Estimates from a network trained on simulations for materials that may not exist.

## MgMo2O6 (space group P4_2/mnm, tetragonal), neutral oxygen vacancy defect, at the O-rich extreme
ML-r²SCAN results
defect formation enthalpy ΔHf: 4.5 eV

## amorphous Ge-Se-Zn (39 at.% Se and 14 at.% Zn, balance Ge)
ML-r²SCAN+rVV10 results
remark: a learned potential made the glass
ρ: 4.9 g cm⁻³